Rough figures, taken from calculations and perturbed at random

- cubic BN, C in place of one B atom paired with an O_N substitution: approximate HSE06 ε(+1/0) measured down from the conduction band edge 1.48 eV
- cubic BAs, B vacancy: approximate HSE06 transition level for -2/-3 relative to the VBM 1.83 eV
- 4H-silicon carbide (P6<sub>3</sub>mc), defect pair of an Al-for-Si substitution and a vanadium-for-Si substitution: approximate HSE06 binding energy E<sub>b</sub> for (Al<sub>Si</sub>-vanadium<sub>Si</sub>)[-] from Al<sub>Si</sub>[-] + vanadium<sub>Si</sub>[0] (energy released on pairing) 0.26 eV
- monoclinic HfO2, Y_Hf-H_i complex: approximate HSE06 location of ε(0/-2) above the valence band edge 4.23 eV
- monoclinic ZrO2, nearest-neighbour pair of Ge on the Zr sublattice and one Ti atom in place of a host Zr atom: approximate HSE06 E(+1/0) − E_VBM 1.07 eV
- beta-Ga2O3 (C2/m), first-neighbour pair formed by C substituting for O and the N_O substitutional defect: approximate HSE06 (remark: C_O–N_O(+4) may not be converged; the host may rearrange around C_O–N_O(+4)) binding energy (positive if they attract) (C_O(+4) + N_O(0) → C_O–N_O(+4)) 0.81 eV
- bixbyite In2O3, Zn_In-F_i pair: approximate HSE06 (remark: Zn_In–F_i can rearrange into a lower defect) thermodynamic -1/-2 level above the valence band 1.5 eV
- Ag (Fm-3m), platinum migration by the vacancy mechanism, fcc, on Ag's site, paired with a vacancy of Ag: approximate r2SCAN diffusion barrier (in all three dimensions) 1.29 eV